Li11TiSb5 [Cm] was studied in ML-r2SCAN, where its bulk modulus equals 30.5 GPa. P10H24BrI2NaO5 [C2] was studied in ML-r2SCAN+rVV10 (remark: without LO-TO splitting), where its top optical phonon equals 2916 cm⁻¹. NdSnNbO6 [P42nm] (temperature: 300 K) was studied in ML-r2SCAN, where its isotopically pure lattice thermal conductivity equals 5.9 W/(m K). Within ML-r2SCAN, amorphous W77Mo12Ge11 (remark: a learned potential made the glass) is found to have a formation energy of 0.38 eV/atom. Within ML-r2SCAN+rVV10, the (0001) Mn3FeTe4 surface [P-3m1] is found to have a surface energy of 0.39 J/m². Rb2KMnH6 [I4/mmm] was studied in ML-r2SCAN+U and HSE06, where its static permittivity equals 7.0. Sb_Tl in TlAl3Sb4 [P-43m] was studied in ML-HSE06 (remark: further charges may be stable), where its transition level above valence band (+1/0) equals 0.76 eV. Within ML-r2SCAN+rVV10, ordered SrI1.5Cl0.5 [C2/m] is found to have a hole mass of 1.89 m_e. YGe [Cmcm] was studied in ML-r2SCAN, where its mean linear thermal expansion at 300 K equals 11.1 ppm/K. Within an ML model of a dielectric-dependent hybrid+SOC, a PbZrO3/Sr0.5Pb0.5TiO3 heterostructure, coherently strained to (001)-oriented LaScO3 (remark: this method failed a lab check) is found to have an electron barrier from the first layer into the second of -0.75 eV. Within an ML model of a dielectric-dependent hybrid+SOC, CaSnO3/YScO3 on CaTiO3(001) (remark: this method failed a lab check) is found to have an electron barrier from the first layer into the second of 2.43 eV. Within ML-r2SCAN with hybrid band edges, an a-Sc0.8Zn0.2O1.4/InAs stack (remark: a learned potential made the glass; this method failed a lab check) is found to have an electron barrier of 3.13 eV. Within ML-r2SCAN, Sc2AgCo5B2 [P4/mbm] is found to have a predicted band gap of 0.00 eV. Within ML-r2SCAN+rVV10, the (101) olivine-type Er2ZnS4 surface (remark: 4f levels left out) is found to have an ionization potential of 5.89 eV. Bi24O33(VO4)2 [P222] was studied in ML-HSE06, where its predicted band gap equals 2.92 eV. C7H3CdNO4 [P21/c] was studied in ML-r2SCAN+rVV10, where its shear modulus equals 11.4 GPa. Ca2BiNbO6 [R3] was studied in ML-r2SCAN, where its shear modulus equals 45.3 GPa. Within ML-r2SCAN+rVV10, PbI2 monolayer contacted by TiS2 is found to have a unrelaxed work of separation of 0.20 J/m². the (10-10) Y4SiS3 surface [P-3m1] was studied in an ML model of the study of adsorption in HSE06 (starting from r2SCAN's structures), where its adsorption energy of H by HSE06 equals -0.83 eV. PbCdOCl2 [P21/c] was studied in ML-r2SCAN and HSE06, where its electronic permittivity equals 3.86. amorphous Si68Rh24Ti8 oxide was studied in ML-r2SCAN (remark: a learned potential made the glass), where its predicted gap with tail states equals 3.10 eV. Within ML-HSE06, Ca3GaAs3 [Pnma] is found to have an electronic permittivity of 9.0. Within ML-r2SCAN+rVV10, MgSnAsP [Pna21] is found to have a mean electron mass of 0.141 electron masses. an AlAs/AlGaP (Al fraction 0.5) heterostructure, coherently strained to (001)-oriented Al0.5Ga0.5P was studied in ML-HSE06+SOC (remark: this method failed a lab check), where its hole barrier from the first layer into the second equals 0.42 eV.